Surrogate-model predictions

ML-estimated r²SCAN+rVV10 gives Ti<sub>5</sub>Se<sub>4</sub>(110) [I4/m] grown on RuO<sub>2</sub>(101) [P4<sub>2</sub>/mnm] an ideal work of separation of 2.7 J/m^2.